Surrogate-model predictions

## MnTe (10-10) [P63/mmc] covered by Ti (10-11) [P63/mmc]
surrogate r2SCAN+rVV10 results
remark: this method failed a lab check: work of separation
work of separation: 2.3 J/m2